Estimated by a model fitted to DFT

With ML-r2SCAN+rVV10, we obtain for Li(100) on top of Nb<sub>2</sub>AlC(0001) a work of separation (WoS) of 2.1 J m⁻². With ML-r2SCAN+rVV10, we obtain for β-W(110) on top of PrH<sub>2</sub>(110) a work of separation (WoS) of 2.83 J m⁻². Calculations on Pd<sub>5</sub>B<sub>2</sub>(100) on top of TlAgTe(100) with ML-r2SCAN+rVV10 (remark: this method failed a lab check: work of separation) yield a work of separation (WoS) of 1.68 J m⁻². Calculations on Pd(111) on MgB<sub>2</sub>(10−11) with ML-r2SCAN+rVV10 (remark: this method has passed no lab check, and failed one on pairs that react) yield an interfacial cleavage energy of 3.84 J m⁻².